Predictions of a model fitted to DFT for known or invented materials (not calculations).

* triclinic TlH10C18N2Cl5 (P-1): ML-HSE estimated band gap 2.28 eV
* orthorhombic BaAu2GeSe4 (I222): ML-r2SCAN and r2SCAN+rVV10 electronic permittivity 7.26
* P4/mbm YB4(001) on Fm-3m LaMg3(100): ML-r2SCAN+rVV10 (remark: this method failed a lab check) work of separation 3.55 J/m²
* monoclinic Ca3Au4Sn2 (C2/m): ML-r²SCAN plasma frequency 3.93 eV
* trigonal Rb4Hf5O12 (P-3): ML-r2SCAN+rVV10 estimated band gap 4.38 eV
* triclinic Ca2GaMg2Ge2O8(AsO4) (P-1): ML-r²SCAN estimated band gap 3.72 eV
* SrNdScO4 (P212121): ML-r²SCAN formation energy -3.57 eV/atom
* tetragonal Fr4Cs4Te2PdPt (P4/mmm): ML-r²SCAN estimated band gap 0.81 eV
* orthorhombic Ba2WO5 (Pnma): ML-r2SCAN+rVV10 bulk modulus 97 GPa
* cubic Mn3TiTe4 (P-43m): ML-HSE electronic permittivity 6.85
* triclinic Y2Sn3 (P-1), (113) surface: ML-RPBE adsorption energy of CO by RPBE -0.78 eV
* junction between Ga0.0625In0.9375As and In0.625Al0.3125Ga0.0625As0.6875P0.3125, coherently strained to (110)-oriented In0.25Al0.75As: ML-HSE06 + SOC (remark: this method failed a lab check) hole barrier from the first layer into the second 0.46 eV